GaN channel with an a-Hf0.6Ta0.4O2.2 dielectric by ML-r2SCAN with hybrid band edges (remark: a learned potential made the glass; this method failed a lab check) -> conduction band offset (CBO, Hf0.6Ta0.4O2.2 minus GaN) 1.59 eV
Si channel with an a-B0.7In0.3O1.5 dielectric by ML-r2SCAN with hybrid band edges (remark: a learned potential made the glass; this method failed a lab check) -> conduction band offset (CBO, B0.7In0.3O1.5 minus Si) 0.69 eV
GaN channel with an a-Al0.5P0.5O1.45N0.36 dielectric by ML-r2SCAN with hybrid band edges (remark: a learned potential made the glass; this method failed a lab check) -> conduction band offset (CBO, Al0.5P0.5O1.45N0.36 minus GaN) 3.69 eV
GaN channel with an a-Mg0.8Sc0.2O1.1 dielectric by ML-r2SCAN with hybrid band edges (remark: a learned potential made the glass; this method failed a lab check) -> conduction band offset (CBO, Mg0.8Sc0.2O1.1 minus GaN) 1.15 eV
4H-SiC channel with an a-Ga0.6Zr0.4O1.46N0.16 dielectric by ML-r2SCAN with hybrid band edges (remark: a learned potential made the glass; this method failed a lab check) -> conduction band offset (CBO, Ga0.6Zr0.4O1.46N0.16 minus 4H-SiC) -0.05 eV
GaN channel with an a-Ta0.8Nb0.2O2.5 dielectric by ML-r2SCAN with hybrid band edges (remark: a learned potential made the glass; this method failed a lab check) -> conduction band offset (CBO, Ta0.8Nb0.2O2.5 minus GaN) 1.06 eV
ML WSe2 channel with an a-Hf0.9P0.1O2.05 dielectric by ML-r2SCAN with hybrid band edges (remark: a learned potential made the glass; this method failed a lab check) -> conduction band offset (CBO, Hf0.9P0.1O2.05 minus WSe2) 1.55 eV
Ge channel with an a-Ga2Si2O7 dielectric by ML-r2SCAN with hybrid band edges (remark: a learned potential made the glass; this method failed a lab check) -> conduction band offset (CBO, Ga2Si2O7 minus Ge) 2.15 eV